formula	method	remark	unrelaxed W_sep [J/m²]
film of crystalline Au3Mo on amorphous hafnium silicate	ML-r2SCAN meta-GGA	a learned potential made the glass	0.71
crystalline MoReC2 on amorphous HfO2	ML-r2SCAN meta-GGA	a learned potential made the glass	1.58
film of CaLa on amorphous alumina, interfacial oxygen 7 nm⁻²	ML-r2SCAN meta-GGA	a learned potential made the glass	2.60
film of crystalline Al3Hf on amorphous hafnium silicate, interfacial oxygen 2 nm⁻²	ML-r2SCAN meta-GGA	a learned potential made the glass	1.65
film of crystalline Zr3Mo on amorphous alumina	ML-r2SCAN meta-GGA	a learned potential made the glass	3.84
film of C3Ta on amorphous zirconia, interfacial oxygen 7 nm⁻²	ML-r2SCAN meta-GGA	a learned potential made the glass	2.90
film of BaTa on amorphous silica	ML-r2SCAN meta-GGA	a learned potential made the glass	2.51
film of crystalline IrPt on amorphous zirconia	ML-r2SCAN meta-GGA	a learned potential made the glass	1.48
film of crystalline Hf3Nb on amorphous alumina	ML-r2SCAN meta-GGA	a learned potential made the glass	4.08
film of largely disordered Pt3Y on amorphous alumina, interfacial oxygen 4.5 nm⁻²	ML-r2SCAN meta-GGA	a learned potential made the glass	3.07
In on amorphous Al2O3	ML-r2SCAN meta-GGA	a learned potential made the glass	0.38
film of crystalline titanium on amorphous zirconia, interfacial oxygen 2 nm⁻²	ML-r2SCAN meta-GGA	a learned potential made the glass	4.97